Properties predicted by machine learning for materials that may not exist.

monoclinic Ga₂O₃(100) contacted by cubic TaN(100) by ML-r²SCAN+rVV10 with HSE06 band edges (remark: this method failed a lab check) → electron barrier -0.13 eV
CaHf₄NiRh₂S₁₂ (P-6m2) by ML-HSE06 hybrid DFT → estimated band gap 0.52 eV
Rh(001) on CeO2(111) (fluorite structure) by ML-r²SCAN+rVV10 (remark: this method failed a lab check) → work of separation 2.00 J/m²
Np10Ti5Bi6Sb3S3 (Amm2) by ML-r2SCAN meta-GGA → bulk modulus 71 GPa
bilayer of ZrNI by ML-r²SCAN+rVV10 (remark: this method failed a lab check) → work of separation 0.261 J/m²
cubic CaO(100) grown on anti-PbCl2-type Cs₂S(001) by ML-r²SCAN+rVV10 with HSE06 band edges → valence offset (film less substrate) -1.01 eV
CaAlTaO5 (C2/c), (001) surface, from the bulk band edges by ML-HSE06 hybrid DFT → ionization energy 8.04 eV
La₆Rh₅ (Im-3m) by ML-r2SCAN meta-GGA → bulk modulus 72 GPa
Ti₂₃.₆Te₅.₆Ta₃.₆O₆₇.₃ glass by ML-r2SCAN meta-GGA (remark: a learned potential made the glass) → static dielectric constant 27.2
Mg₂Pt₂Zn₃ (C2/m) by ML-r2SCAN meta-GGA → plasma frequency 6.13 eV
Mn₃Al₇Cu₂₄As₃ (Immm) by ML-r2SCAN meta-GGA → shear modulus 54 GPa
Co₃Sn₆IrC₂ (C222₁) by ML-r2SCAN meta-GGA → shear modulus 63 GPa
amorphous P37Si33B24Ba6 oxide by ML-r²SCAN+rVV10 (remark: a learned potential made the glass) → Young's modulus 46.5 GPa
Sc₃MgZn (Cmcm) by ML-r2SCAN meta-GGA → phonon-limited resistivity at 300 K 65 μΩ cm
Bi₂SiTe₄(11-20) slab (R3m) by ML-r²SCAN+rVV10 → surface energy 0.54 J/m2
YTi₃(21-30) slab (P6₃/mmc) by ML-r²SCAN+rVV10 → surface energy 1.68 J/m2
PdBi₂/monolayer MoSi₂N₄ by ML-r²SCAN+rVV10 → unrelaxed work of separation 0.31 J/m²
AuCr₂Te₄ (Fd-3m) by ML-r2SCAN meta-GGA (remark: without LO-TO splitting) → top optical phonon 231 cm-1
LiMgScTeSe₂ (R3m) by ML-HSEsol → electronic permittivity 6.18
Mn₂Fe₂AsAu(101) slab (Pnma) by ML-RPBE → adsorption energy of CH3 by RPBE 0.60 eV
MgGe(103) slab (P4/mmm) by ML-r2SCAN meta-GGA → surface energy 0.51 J/m2
CaRu2SiAs (I4mm) by ML-r2SCAN meta-GGA → estimated band gap 0.00 eV
monoclinic HfSe₃(001)/orthorhombic PbZrO₃(100) stack, lattice match 2 by ML-r²SCAN+rVV10 (remark: this method failed a lab check) → work of separation 0.29 J/m²
Rb₂ScUTe₄ (P2/m) by ML-r²SCAN+rVV10 → mean electron mass 0.57 m_e